| Formula | Space group | Method | Remark | Result |
|---|---|---|---|---|
| Na$_{3}$Fe(TeO$_{4}$)$_{3}$ | R-3 | ML-r2SCAN+U | - | bulk modulus K 77 GPa |
| Ti$_{2}$AgAu | P4mm | ML-r2SCAN | - | bulk modulus K 139 GPa |
| largely disordered Be gate on amorphous ZrO$_{2}$ | - | ML-r2SCAN | a learned potential made the glass; this method failed a lab check | effective work function (EWF) 3.8 eV |
| Gd$_{4}$Zr$_{3}$O$_{12}$ | P1 | ML-r2SCAN | - | average electron effective mass 5 m0 |